Machine-learning estimates, not calculations

Within estimated HSE06, substitutional vanadium next to an O interstitial defect in elemental silicon-I is found to have an E_bind (Fermi energy at the valence band edge, positive if bound) of 0.57 eV.